Surrogate-model predictions

Crystal	Functional	Remark	W_sep [J/m^2]
δ-NbN(100)/PtSn2(111)	ML-r2SCAN+rVV10	-	1.22
I4/mmm Sr2TiO4(001) on P-1 CaGe2O5(010)	ML-r2SCAN+rVV10	-	0.61
Co2Si-type Ni2Si(210)/Ga(010) interface	ML-r2SCAN+rVV10	this method has passed no lab check, and failed one on pairs that react	2.66
PdTe(10-10)/VP(10-10)	ML-r2SCAN+rVV10	-	1.13
Fm-3m Yb(110) on Fm-3m NdTe(100)	ML-r2SCAN+rVV10	-	1.03
NiSb2(010)/ZrRu(100)	ML-r2SCAN+rVV10	-	2.98
InNbO4(010)/Cs2P3(001)	ML-r2SCAN+rVV10	-	0.32
TiC(100)/Ir2Si(001)	ML-r2SCAN+rVV10	-	2.9
Mo2C(010)/MgSb2O6(101)	ML-r2SCAN+rVV10	this method failed a lab check: work of separation	2.77
PbS(110)/CuGaTe2(110)	ML-r2SCAN+rVV10	-	0.83
HoTe(100)/PtAs2(100)	ML-r2SCAN+rVV10	this method failed a lab check: work of separation	1.57
Sr-terminated orthorhombic perovskite-type SrZrO3(010)/CuZn(110) interface	ML-r2SCAN+rVV10	this method failed a lab check: a work of adhesion's change between two substrates	0.98